Task: estimate the ML-HSE06 hybrid DFT result for Sr6Ge5N2 in Pmmn.
Answer: estimated band gap 0.0 eV

Q: What does ML-HSE06 hybrid DFT give for Al₂SnO₄ in Cm?
A: The estimated band gap is 3.9 eV.

Q: What does ML-HSE06 hybrid DFT give for SrGe6N8 in Pc?
A: The estimated band gap is 3.8 eV.

Task: estimate the ML-HSE06 hybrid DFT result for Ca₈HgGe₁₅O₄₀ in Cm.
Answer: estimated band gap 2.4 eV

Q: What does ML-HSE06 hybrid DFT give for RbBaAcCr₃O₁₂ in C2?
A: The estimated band gap is 4.2 eV.

Q: What does ML-HSE06 hybrid DFT give for FeCr(Br2O7)2 in P1?
A: The estimated band gap is 2.4 eV.

Task: estimate the ML-HSE06 hybrid DFT result for BaSrCdSbP in Cmc2₁.
Answer: estimated band gap 1.0 eV

Q: What does ML-HSE06 hybrid DFT give for GeB₄ in P1?
A: The estimated band gap is 2.0 eV.

Q: What does ML-HSE06 hybrid DFT give for NiRh3B2 in Ibam?
A: The estimated band gap is 0.0 eV.

Q: What does ML-HSE06 hybrid DFT give for Co2Si in P4/mmm?
A: The estimated band gap is 0.0 eV.

Task: estimate the ML-HSE06 hybrid DFT result for Sc₅SiP₃ in R3m.
Answer: estimated band gap 0.0 eV

Q: What does ML-HSE06 hybrid DFT give for Ca2SbAlO6 in R-3m?
A: The estimated band gap is 4.9 eV.

Q: What does ML-HSE06 hybrid DFT give for NaMg₇O₁₂ in Im3̄?
A: The estimated band gap is 0.0 eV.

Task: estimate the ML-HSE06 hybrid DFT result for Zn₂InSi₂ in P2₁/m.
Answer: estimated band gap 0.0 eV

Q: What does ML-HSE06 hybrid DFT give for Ca₂NiSb₂ in P6₃/mmc?
A: The estimated band gap is 0.0 eV.

Task: estimate the ML-HSE06 hybrid DFT result for NbPdTe₅ in Pnma.
Answer: estimated band gap 0.0 eV